Task: estimate the ML-r2SCAN+rVV10 result for ordered K1.5Na0.5AgTe4 (space group Pmmm, #47).
Answer: universal anisotropy index A^U 0.82